Machine-learning estimates for possibly hypothetical materials (not first-principles results):

Formula & Space group & Case & Method & Remark & Result \\
\hline
orthorhombic VF$_{4}$ & Cmmm & - & ML-r2SCAN+U and HSE06 & - & high-frequency dielectric constant 2.5 \\
Ra2OsO4 & I4/mmm & - & ML-r²SCAN & - & formation energy from the elements -2.1 eV atom⁻¹ \\
tetragonal TbBiO$_{2}$Cl$_{2}$ & P4mm & - & ML-DD-r2SCANH with spin-orbit coupling & 4f levels left out & estimated E$_{g}$ 4.2 eV \\
glassy silicon-arsenic-selenium (10 at.% Si, 37 at.% As and 53 at.% Se) & - & - & an ML model of a learned potential & - & density (d) 3.9 g/cm³ \\
orthorhombic Ba$_{6}$Sc$_{3}$Ti$_{6}$Ga$_{2}$BiAs$_{12}$ & Pmmn & - & ML-r²SCAN & - & estimated E$_{g}$ 0.0 eV \\
Ni/In$_{2}$AsP(110) Schottky junction & - & - & ML-r²SCAN & - & γ$_{int}$ 0.4 J/m^2 \\
tetragonal PdCu$_{3}$ & P4/nmm & (201) face & ML-r²SCAN & - & work function 4.7 eV \\
CaAgSb & I-4c2 & temperature: 300 & ML-r2SCAN+rVV10 & - & isotropic average of the lattice thermal conductivity tensor at 300 K without isotopic disorder (phonon Boltzmann equation, r2SCAN meta-GGA) 1.0 W/mK \\
NbC/ZnS(001) Schottky junction & - & - & ML-r²SCAN & - & γ$_{int}$ 0.4 J/m^2 \\
CsNaLi6Si8O20 & Pm & - & ML-r2SCAN+rVV10 & - & electron band mass 0.6 m0 \\
tetragonal LiNi$_{4}$Al$_{3}$ & I4/mmm & - & ML-r²SCAN & - & shear modulus 70 GPa \\
monoclinic Hf$_{2}$Ca$_{2}$O & C2/m & (111) face & ML-r²SCAN & - & work function 3.0 eV \\